Estimated by a model fitted to DFT

crystal	method	remark	result
Sr(001) on Nb-ended Nb2AlC(0001) (211 MAX structure)	ML-predicted r²SCAN+rVV10	this method has passed no lab check, and failed one on pairs that react	separation work 1.9 J m⁻²
P2_1/c Pd7Se2 (001) on P6_3/mmc NiSb (10-11)	ML-predicted r²SCAN+rVV10	-	ideal work of separation (W_sep) 2.52 J m⁻²
Fm-3m Ar (100) on P-3m1 Hf2N2S (01-11)	ML-predicted r²SCAN+rVV10	-	ideal work of separation (W_sep) 0.17 J m⁻²
Cmcm HfSi2(010) on Pm-3n Mo3Ge(100)	ML-predicted r²SCAN+rVV10	-	ideal work of separation (W_sep) 4.85 J m⁻²
Pm-3m CsAu (110) on P4/nmm BaZrN2 (001)	ML-predicted r²SCAN+rVV10	-	ideal work of separation (W_sep) 0.54 J m⁻²
I4/mmm Pa(110) on P42/mnm MgF2(101)	ML-predicted r²SCAN+rVV10	this method failed a lab check: work of separation	ideal work of separation (W_sep) 1.2 J m⁻²
I4/m Nb5Te4 (110) on R3c BiAlO3 (11-20)	ML-predicted r²SCAN+rVV10	this method failed a lab check: work of separation	ideal work of separation (W_sep) 1.02 J m⁻²
P4/nmm TaMoN(001) on P6/mmm ZrB2(10-11)	ML-predicted r²SCAN+rVV10	-	ideal work of separation (W_sep) 2.15 J m⁻²
P6/mmm ThNi2 (10-10) on Pm-3n W (100)	ML-predicted r²SCAN+rVV10	-	ideal work of separation (W_sep) 5.39 J m⁻²
Pm-3m Cu3Au (100) on I4/mmm La2BiO2 (101)	ML-predicted r²SCAN+rVV10	-	ideal work of separation (W_sep) 1.69 J m⁻²
P2_13 PtAl (111) on Pmmn Ag3Sn (100)	ML-predicted r²SCAN+rVV10	-	ideal work of separation (W_sep) 2.39 J m⁻²
I4/mmm Pt2Si (100) on Pm-3m RuAl (110)	ML-predicted r²SCAN+rVV10	-	ideal work of separation (W_sep) 3.64 J m⁻²
Fm-3m YH2 (110) on Fd-3m LaMg2 (110)	ML-predicted r²SCAN+rVV10	-	ideal work of separation (W_sep) 1.85 J m⁻²
R-3m Ti8C5 (01-12) on F-43m ScNiSb (100)	ML-predicted r²SCAN+rVV10	this method failed a lab check: work of separation	ideal work of separation (W_sep) 2.4 J m⁻²
Fm-3m ZrC (100) on P3_221 SiO2 (01-11)	ML-predicted r²SCAN+rVV10	this method failed a lab check: work of separation	ideal work of separation (W_sep) 1.86 J m⁻²
P6_3/mmc Ti3SiC2 (0001) on Fm-3m Rb2O (111)	ML-predicted r²SCAN+rVV10	this method failed a lab check: work of separation	ideal work of separation (W_sep) 0.65 J m⁻²
P4_132 Nb3Al2C (110) on C2/c Cu6Sn5 (100)	ML-predicted r²SCAN+rVV10	-	ideal work of separation (W_sep) 2.9 J m⁻²
P4_2/mnm TaO2 (101) on P6_3/mmc Zr3Al3C5 (0001)	ML-predicted r²SCAN+rVV10	-	ideal work of separation (W_sep) 2.24 J m⁻²
Cmcm NiB (010) on I4/mmm TiGa3 (001)	ML-predicted r²SCAN+rVV10	-	ideal work of separation (W_sep) 3.09 J m⁻²
Pnma Co2Si (100) on P-62m Pd2Ge (10-10)	ML-predicted r²SCAN+rVV10	-	ideal work of separation (W_sep) 4.53 J m⁻²
P-6m2 ZrTe (11-20) on C2/m NbTe2 (20-1)	ML-predicted r²SCAN+rVV10	-	ideal work of separation (W_sep) 1.29 J m⁻²
Pnma Pd3B (001) on P-43m Cu3NbSe4 (110)	ML-predicted r²SCAN+rVV10	this method failed a lab check: work of separation	ideal work of separation (W_sep) 1.32 J m⁻²
La (001)/Ti-terminated Ti3AlC2 (0001) interface	ML-predicted r²SCAN+rVV10	this method has passed no lab check, and failed one on pairs that react	separation work 2.44 J m⁻²
P6_3/mmc Nb2AlC (0001) on Pm-3m PrMg (111)	ML-predicted r²SCAN+rVV10	-	ideal work of separation (W_sep) 2.89 J m⁻²